Estimated by a model fitted to DFT

{"compound": "film of Pm-3m ScPt3(111) on R-3m B13C2(0001)", "method": "ML-estimated r2SCAN+rVV10", "work of separation [J/m²]": 4.77}
{"compound": "film of P6_3/mmc Sr(0001) on Pm-3m YZn(100)", "method": "ML-estimated r2SCAN+rVV10", "work of separation [J/m²]": 1.69}
{"compound": "film of I-42d CuInS2(101) on Pnnm RuSb2(010)", "method": "ML-estimated r2SCAN+rVV10", "work of separation [J/m²]": 0.82}
{"compound": "film of I4/mcm TlInSe2(100) on P6_3/mmc SrAgP(10-10)", "method": "ML-estimated r2SCAN+rVV10", "work of separation [J/m²]": 0.68}
{"compound": "film of Fm-3m DyH2(111) on Pmmn Cu3Sn(100)", "method": "ML-estimated r2SCAN+rVV10", "work of separation [J/m²]": 1.78}
{"compound": "Pm-3m MgAg(110) on Fm-3m Co2MnSn(100)", "method": "ML-estimated r2SCAN+rVV10", "work of separation [J/m²]": 2.78}
{"compound": "film of P4/mmm NbRu(101) on I4/mmm MoSi2(001)", "method": "ML-estimated r2SCAN+rVV10", "work of separation [J/m²]": 4.5}
{"compound": "P4/mmm NbIr(101) on Cmcm Fe3Al2Si4(010)", "method": "ML-estimated r2SCAN+rVV10", "work of separation [J/m²]": 3.66}
{"compound": "film of Pm-3m MgPd(110) on C2/c SrGa4O7(001)", "method": "ML-estimated r2SCAN+rVV10", "remark": "this method failed a lab check: work of separation", "work of separation [J/m²]": 1.66}
{"compound": "I4/mmm HfH2(112) on I-43d Cu15Si4(110)", "method": "ML-estimated r2SCAN+rVV10", "work of separation [J/m²]": 3.21}
{"compound": "film of Fddd TiSi2(010) on I4_1/amd LuPO4(110)", "method": "ML-estimated r2SCAN+rVV10", "remark": "this method failed a lab check: work of separation", "work of separation [J/m²]": 0.87}
{"compound": "NbB(111)/Pb(001) interface", "method": "ML-estimated r2SCAN+rVV10", "remark": "this method has passed no lab check, and failed one on pairs that react", "work of separation [J/m²]": 1.8}